Surrogate-model predictions

Formula & Method & Remark & Work of separation [J/m²] \\
\hline
tetragonal Pt2Si(101) on top of tetragonal CaCrO4(110) & estimated r2SCAN+rVV10 & this method failed a lab check: work of separation & 0.6 \\
Ti(0001)–TiSi2(010) (C54 type) interface & estimated r2SCAN+rVV10 & this method has passed no lab check, and failed one on pairs that react & 4.2 \\
cubic VIr3(111) on top of hexagonal PrBr3(10-10) & estimated r2SCAN+rVV10 & this method failed a lab check: work of separation & 0.6 \\
cubic LaPt2(100) on top of orthorhombic NbB(111) & estimated r2SCAN+rVV10 & - & 3.4 \\
R-3m Y2C(0001) on F-43m ZnTe(110) & estimated r2SCAN+rVV10 & this method failed a lab check: work of separation & 1.7 \\
CuZn(110) on Re-ended ReB2(0001) (rhenium diboride structure) & estimated r2SCAN+rVV10 & this method has passed no lab check, and failed one on pairs that react & 3.9 \\
P4/mmm NbRu(101) on Fm-3m KCl(100) & estimated r2SCAN+rVV10 & this method failed a lab check: work of separation & 0.7 \\
P-3m1 NiTe2(0001) on I-42d CuGaSe2(101) & estimated r2SCAN+rVV10 & this method failed a lab check: work of separation & 0.4 \\
cubic HoTl(110) on top of hexagonal La(0001) & estimated r2SCAN+rVV10 & - & 2 \\
hexagonal Be(0001) on top of hexagonal WS2(0001) & estimated r2SCAN+rVV10 & this method failed a lab check: work of separation & 0.3 \\
P-62m Pd2Ge(11-21) on Pnnm OsSb2(010) & estimated r2SCAN+rVV10 & this method failed a lab check: work of separation & 2 \\
cubic HoRh(110) on top of cubic Si(111) & estimated r2SCAN+rVV10 & this method failed a lab check: work of separation & 3.1 \\
cubic MgAu(110) on top of cubic RbHgF3(100) & estimated r2SCAN+rVV10 & this method failed a lab check: work of separation & 3.3 \\
Pm-3m TbMg(111) on P4/mmm FePt(101) & estimated r2SCAN+rVV10 & - & 3.1 \\
rhombohedral AgScO2(0001) on top of orthorhombic SrZnO2(001) & estimated r2SCAN+rVV10 & - & 1.4 \\
cubic LaH2(111) on top of hexagonal Er(0001) & estimated r2SCAN+rVV10 & - & 1.7 \\
trigonal Zr5Te6(10-11) on top of tetragonal ZnAl2Te4(100) & estimated r2SCAN+rVV10 & this method failed a lab check: work of separation & 0.6 \\
cubic LaMg3(100) on top of cubic LaSb(100) & estimated r2SCAN+rVV10 & - & 1.2 \\
cubic ZrMo2(110) on top of cubic KCl(110) & estimated r2SCAN+rVV10 & this method failed a lab check: work of separation & 0.8 \\
orthorhombic Cu3Al(100) on top of cubic LuMg(111) & estimated r2SCAN+rVV10 & - & 2.5 \\
cubic Pt(100) on top of cubic SrPd2(100) & estimated r2SCAN+rVV10 & - & 3.6 \\
orthorhombic BaPd(010) on top of cubic Pt(110) & estimated r2SCAN+rVV10 & - & 2.5 \\
orthorhombic ZnSiN2(010) on top of rhombohedral CaCN2(01-12) & estimated r2SCAN+rVV10 & - & 1.3 \\
rhombohedral LaSb5O12(10-14) on top of orthorhombic BaMgF4(010) & estimated r2SCAN+rVV10 & - & 0.4 \\
cubic Cr(110) on top of orthorhombic BaH2(100) & estimated r2SCAN+rVV10 & this method failed a lab check: work of separation & 1.5 \\
cubic ErMg(100) on top of tetragonal TaRu(110) & estimated r2SCAN+rVV10 & - & 3.3 \\
Pa-3 PdSb2(110) on I-42d CuAlS2(110) & estimated r2SCAN+rVV10 & this method failed a lab check: work of separation & 1 \\
tetragonal PdHg(110) on top of hexagonal RhTe(10-11) & estimated r2SCAN+rVV10 & - & 1.8 \\
Pm-3m TmAu(100) on F-43m BN(100) & estimated r2SCAN+rVV10 & this method failed a lab check: work of separation & 3.8 \\
orthorhombic CuSe2(001) on top of cubic NbRh3(100) & estimated r2SCAN+rVV10 & - & 3.6 \\
hexagonal Pm(0001) on top of hexagonal Mo2GaC(10-12) & estimated r2SCAN+rVV10 & - & 3.3 \\
tetragonal CuMnAs(001) on top of monoclinic ZrSe3(001) & estimated r2SCAN+rVV10 & this method failed a lab check: work of separation & 1.4 \\